ML-r2SCAN predicts that amorphous Nb61Pb21Hf18 oxide (remark: a learned potential made the glass) has a static dielectric constant of 22.1.

ML-r2SCAN predicts that tetragonal LiCa₂GaO₄ [No. 82] has a mean electron effective mass of 0.48 electron masses.